Values estimated by a neural network for real and hypothetical materials (not simulated directly):

Mg2ScSn3Bi3 in Pm by ML-r2SCAN -> shear modulus 15.3 GPa